Surrogate-model predictions for real and hypothetical materials (not simulated directly).

At the ML-r2SCAN level, a dilute Ca solute in Au [Fm-3m] shows an enthalpy of dissolution of the solute from its elemental form of -2.1 eV.

At the ML-r2SCAN level, rhombohedral YZn2Cd2CuIr6 [R3m, #160] shows an E_f of -0.2 eV/atom.

At the ML-r²SCAN+rVV10 with HSE06 band edges level, an In (101) coating on fluorite-type CdF2 (111) shows a Schottky barrier Φn of 0.1 eV.

At the ML-r²SCAN with HSE06's shift level, amorphous Si20In8Se72 (remark: a learned potential made the glass; this method failed a lab check) shows a predicted Tauc optical gap of 1.9 eV.

At the ML-r²SCAN+rVV10 level, the (11-22) surface plane of hexagonal LiPtGa [P63/mmc, #194] shows a work function φ of 3.9 eV.

At the ML-r2SCAN level, the (01-18) surface of SrZr3N4 [R-3m] shows a work function φ of 1.8 eV.

At the ML-r2SCAN level, the (010) surface plane of triclinic Na3MgHP2O8 [P-1, #2] (from the bulk band edges) shows an ionization potential of 6.0 eV.

At the ML-r²SCAN+rVV10 level, I41/amd TiO2(101) on P-31m BaSb2O6(10-12) (remark: this method failed a lab check) shows an ideal work of separation of 1.2 J/m2.

At the ML-LDA level, the (01-12) surface plane of rhombohedral Zr4BN2 [R-3m, #166] shows a work function φ of 3.6 eV.

According to ML-r²SCAN+rVV10 with HSE06 band edges, Cmc21 Bi2GeO5(100) on I4/mmm Sr3Ti2O7(001) has a valence band lineup (Bi2GeO5 measured from Sr3Ti2O7) of -0.2 eV.

According to ML-r²SCAN+rVV10, GaAsC4 [P2/m] has an unscreened plasma frequency of 4.3 eV.

At the ML-r²SCAN+U level, NaMnAgH6O6 [P-1] shows an effective mass of electrons of 3 m0.